{"compound": "PbCPH₆Br₃", "space_group": "Pm", "method": "ML-hybrid DFT (HSE06)", "predicted direct band gap with SOC [eV]": 1.47}